Rough figures, taken from calculations and perturbed at random

{"formula": "4H-SiC", "case": "carbon divacancy (VC–VC)", "xc": "approximate hybrid DFT (HSE06)", "transition level (3+/4+) above Ev [eV]": 0.49}